At the ML-DFT (r2SCAN) level, CaPdCrGe2 [I-4m2] shows an avg. Im ε_inter for λ from 800 to 2500 nm of 18.4.